Neural-network predictions (not simulated directly)

| Crystal | Space group | Case | Theory | Remark | Result |
|---|---|---|---|---|---|
| Pd6In2V | P21/c | - | ML-r²SCAN | - | universal elastic anisotropy index 1.1 |
| LiAg2BrCl2 | Cmc21 | - | ML-r2SCAN+rVV10 | - | electron m* (∥ c) 0.4 m_0 |
| MoHg2AsO6 | C2/m | - | ML-r2SCAN+U | - | E(VB) − E(VB−1) in the spin channel of the valence-band maximum 0.82 eV |
| PrAl5TeH17 | Cmc21 | - | ML-r2SCAN+rVV10 shifted to the HSE06 gap | - | index of refraction for c-polarized light (589 nm) 2.0 |
| ScZr2In3 | Cmmm | - | ML-r²SCAN | - | second-order elastic constant C13 66 GPa |
| Sr3O2Se (10-12) surface | P-3m1 | from the bulk band edges | ML-HSE06 | - | CBM depth below vacuum 0.9 eV |
| Ni14Co21AlLi7 | Pmmm | - | ML-r²SCAN | - | interband imaginary permittivity ε″ at 1.25 eV 32 |
| Ti3Ga | Pmn21 | (230) surface | ML-r²SCAN | - | isotropic surface stress f (tensile positive) 1.5 N/m |
| Sr2IBr3 | R-3m | - | ML-HSE06 | - | estimated direct gap E_g,dir with spin-orbit coupling included 5.1 eV |
| amorphous Ge15Zn5Se80 | - | - | ML-r2SCAN+rVV10 | a learned potential made the glass | bond length averaged over all bonds 2.38 Å |
| GaB4P5 | I-4 | - | ML-r2SCAN+rVV10 | - | calculated density 3.4 g/cm³ |
| Au(100)/CaSnF6(11-20) stack | - | - | ML-r2SCAN+rVV10 with HSE06 band edges | this method failed a lab check | Schottky barrier height for holes 6.5 eV |
| Al0.75Ga0.25As0.5625P0.4375/Al0.9375Ga0.0625As0.9375Sb0.0625 heterojunction, pseudomorphic on GaAs(001) | - | - | ML-HSE06 with spin–orbit coupling | - | estimated bandgap of Al0.9375Ga0.0625As0.9375Sb0.0625 1.8 eV |
| Ni9Ir6Pt2Rh3 | R-3m | - | ML-r²SCAN | - | Poisson ratio 0.29 |
| ZrScLa2Sb4 | P2/m | - | ML-r2SCAN+rVV10 | - | solar-weighted absorptance of an optically thick sample 58 % |
| In2Ni2Sc3N3 | I4/mmm | - | ML-r²SCAN | - | figure of merit ρ_0λ 21 ×10⁻¹⁶ Ω m² |